Estimated by a model fitted to DFT

monoclinic HfO2, nearest-neighbor pair of a manganese interstitial and barium substituting for hafnium | estimated HSE06 | reaction energy gain for Ba_Hf(-2) + Mn_i(+2) → Ba_Hf–Mn_i(0): 1.48 eV